Estimated by a model fitted to DFT

When Ru migration by the interstitial mechanism in ZnS in F-43m (zinc-blende, charge 0) is calculated with ML-HSE06, the migration energy is 1 eV.
When I(i) in charge state -1 in Cu2O (cuprite) is calculated with surrogate r2SCAN, the migration energy is 0.35 eV.
When Cu_int, q = 0 in ZrO2 in P21/c (monoclinic) is calculated with surrogate r2SCAN, the rate-limiting migration barrier is 1.9 eV.
When Cu_N + V_N complex in TaN in P-6m2 (WC-type) is calculated with ML-r2SCAN, the migration enthalpy is 4.73 eV.
When Sn at a site normally held by In immediately neighbouring Mn occupying one In site in bixbyite In2O3 is calculated with surrogate HSE06, the binding energy for Mn_In(+1) + Sn_In(+1) → Mn_In–Sn_In(+2) is -0.31 eV.
When the nearest-neighbour pair of the Ga vacancy and Cl at an interstitial site in wurtzite GaN in P63mc is calculated with ML-HSE06, the energy gain upon v_Ga(-2) + Cl_i(+1) → v_Ga–Cl_i(-1) is 3.93 eV.
When Ti on Ga moving with a neighbouring V_Ga, q = -2 in GaSb (zinc-blende) is calculated with estimated r2SCAN, the migration enthalpy is 1.75 eV.
We ran ML-estimated HSE06 on interstitial O immediately neighbouring Mn at an interstitial site in InGaZnO4 in P2/m (an ordered alloy) and found that its fixed-charge binding energy (q = +4) is -0.09 eV.
When the Cu_i defect immediately neighbouring P on the O sublattice in alpha-quartz SiO2 is calculated with ML-predicted HSE06 (remark: shallow levels aren't counted), the (0/-2) level measured from the valence band maximum is 6.84 eV.
When a complex of an extra, interstitial Cl atom and a Mn atom at an interstitial site in Si-I is calculated with surrogate HSE06 (remark: shallow levels aren't counted), the ε(+1/0) referenced to the valence band edge is 0.75 eV.
When migration of interstitial lithium in InGaAs2 in P-4m2 (ordered zinc-blende, charge +1) is calculated with estimated HSE06, the diffusion barrier is 0.46 eV.
When the nearest-neighbour pair of Si substituting for Hf and a single Sc atom replacing Hf in HfO2 in Pca21 is calculated with ML-HSE06 (remark: shallow levels aren't counted), the position of the 0/-1 level above the VBM is 1.13 eV.
When copper on the gallium site paired with an extra, interstitial nickel atom in cubic GaAs is calculated with surrogate HSE06, the binding energy with pair and constituents neutral is 1.25 eV.
We ran estimated HSE06 on As on O's site next to Ge on Si's site in Si2N2O in Cmc21 (remark: shallow levels aren't counted) and found that its +3/+2 charge-state transition energy above the VBM is 0.05 eV.
We ran surrogate HSE06 on a vacancy on the Te sublattice paired with W at a site normally held by Zn at nearest-neighbour distance in zinc-blende ZnTe and found that its Fermi-level-dependent binding energy at the conduction band's bottom is 0.72 eV.
We ran ML-predicted r2SCAN on diffusing P interstitials with charge +1 in 4H-SiC and found that its migration barrier is 1.61 eV.